Estimates for ideal, clean interfaces

[ML-predicted r2SCAN+rVV10] Pm-3m FeRh(110) on P-6m2 GaSe(0001) (remark: this method failed a lab check: work of separation): work of interfacial separation = 0.63 J m⁻²
[ML-predicted r2SCAN+rVV10] fcc Co (111) deposited on TaSi₂ (0001): work of interfacial separation = 4.52 J m⁻²
[ML-predicted r2SCAN+rVV10] P-3m1 CaCd2Sb2(01-11) on P63mc InN(10-10): work of interfacial separation = 1.21 J m⁻²
[ML-predicted r2SCAN+rVV10] CoSi (110) deposited on Sc₂S₃ (001) (remark: this method failed a lab check: work of separation): work of interfacial separation = 0.93 J m⁻²